Learned estimates of DFT results for known or invented materials (not first-principles results).

We ran ML-HSE06+SOC on GaSb/Hg0.125Zn0.375Mg0.5S0.125Te0.875 on CdS0.5Te0.5(001) (remark: this method failed a lab check) and found that its valence band step from Hg0.125Zn0.375Mg0.5S0.125Te0.875 to GaSb is 1.08 eV.
We ran ML-r2SCAN+rVV10 on amorphous Ga28Si8Te64 (remark: a learned potential made the glass) and found that its energy of formation ΔE_f is -0.18 eV atom⁻¹.
We ran ML-r2SCAN+rVV10 on the monolayer molybdenum ditelluride/1T-TaSe2 interface and found that its W_ad (unrelaxed) is 0.33 J m-2.
When the MgSe2(110)/monoclinic alumina(100) interface is calculated with ML-r2SCAN+rVV10 with HSE06 band edges, the valence band step from Al2O3 to MgSe2 is 2.67 eV.